Task: estimate the ML-r2SCAN with HSE06 band edges result for the β-Ga2O3(-201)–TaPd3 interface (remark: this method failed a lab check).
Answer: barrier height ΦBn 0.2 eV